Learned estimates of DFT results

Task: estimate the ML-r²SCAN result for tetragonal Bi3 Lu1 O16 Pa4 [P-4m2].
Answer: shear modulus 69 GPa

Task: estimate the ML-r²SCAN result for Mo2W3Co4CuGe5 [Fmm2].
Answer: shear modulus 115 GPa

Task: estimate the ML-r²SCAN+rVV10 result for orthorhombic Be1 O4 Sr3 [Pbca].
Answer: shear modulus 54 GPa

Task: estimate the ML-r²SCAN+U result for trigonal Ba2 Cu2 F11 Ga1 [P3m1].
Answer: shear modulus 27.2 GPa